At the ML-r2SCAN level, CaZr(SeO4)3 in R3c shows a largest thickness coupling k2 of 0.58 %.
At the ML-r2SCAN level, Sr2LaCu9 in R-3m shows an interband ε2 (3 eV) of 9.0.